# Predictions of a model fitted to DFT for possibly hypothetical materials (not first-principles results)

Compound & Space group & Theory & Coefficient α of the SOC-induced valence-band spin splitting [eV Å] \\
\hline
triclinic K1 Li2 Rb1 Se4 Zn2 & P1 & ML-r²SCAN with spin–orbit coupling & 0.110 \\
triclinic Cl1 Ge4 H8 N5 & P-1 & ML-r²SCAN with spin–orbit coupling & 0.000 \\
cubic O8 Sr6 Zr1 & Fm-3m & ML-r²SCAN with spin–orbit coupling & 0.000 \\
YLiTe2 & P21/c & ML-r²SCAN with spin–orbit coupling & 0.000 \\
Gd2H21C30N6Cl9O6 & P1 & ML-r²SCAN with spin–orbit coupling & 0.071 \\
monoclinic Be8 H24 I2 N2 Si4 & P2$_{1}$/c & ML-r²SCAN with spin–orbit coupling & 0.000 \\
K3Pb2P7O21 & P-1 & ML-r²SCAN with spin–orbit coupling & 0.000 \\
monoclinic Au1 La2 Np1 O8 & C2/m & ML-r²SCAN with spin–orbit coupling & 0.000 \\
monoclinic Mg2 O6 Pt1 Sn1 & P2$_{1}$/c & ML-r²SCAN with spin–orbit coupling & 0.000 \\
triclinic C$_{10}$H$_{12}$Br$_{4}$CoN$_{2}$ & P-1 & ML-r²SCAN with spin–orbit coupling & 0.000 \\
orthorhombic O8 Sn3 Zr1 & Immm & ML-r²SCAN with spin–orbit coupling & 0.000 \\
orthorhombic Se1 Sn1 & Pnma & ML-r²SCAN with spin–orbit coupling & 0.000 \\
monoclinic Al1 Sb1 Se3 & C2/m & ML-r²SCAN with spin–orbit coupling & 0.000 \\
triclinic C$_{22}$H$_{18}$N$_{4}$F$_{2}$S$_{2}$ & P-1 & ML-r²SCAN with spin–orbit coupling & 0.000 \\
hexagonal Ba1 Ga12 O19 & P6$_{3}$mc & ML-r²SCAN with spin–orbit coupling & 0.016 \\
orthorhombic F3 K1 Rb2 & Immm & ML-r²SCAN with spin–orbit coupling & 0.000 \\